Estimates, from a fitted model

compound | ML-estimated second-order elastic constant C44 [GPa]
Mg₀.₉₉Mn₀.₀₁O₂H₂ 21.8
K₂I₆Se 7.7
CsNaCl2 7.1
Ca₄Hf₃N₆S 89
AgNdO2 9.5
Al23Cr23Pd54 80
Cu(AsO₃)₂ 66
MoAu₄ 58
Si₀.₂Al₀.₈ 27.3
VGaO₄ 50
Tb₆LiCsSO₁₃ 49.6
YN₀.₉₉O₀.₀₁ 134
KPb₃Cl₁₃ 6.5
K0.02Rb0.98HoO2 39.4
CsPdCl₃ 7.9
CsCd₃I₇ 6.5
Ga₈La₄Yb 44.1
Ce₆Mg₂₃ 27.9
Er₀.₉Yb₀.₁ (P6₃/mmc, no. 194) 27.0
TiN₀.₀₄₅₅C₀.₈₆₄₅ 181
Se₃Y (Pm3̄n, no. 223) 17.6
La₀.₀₈K₀.₉₂ 2.01
PtO1.9P1.1 29.8
KF₂ 5.1
MnAs₂ 44.6
Li0.75K0.25Br 10.3
Sb3Sn 26.5
AuMg₄Rh₃ 60
Ni₃.₀₄Al₀.₇₉₂Pt₀.₀₈₈Ta₀.₀₈ 125
ZrW₁.₉₇Te₀.₀₃O₈ 27.9
NaLaI₄ 6.3
Ni₀.₅₃Ag₀.₄₇ (Fm3̄m, no. 225) 72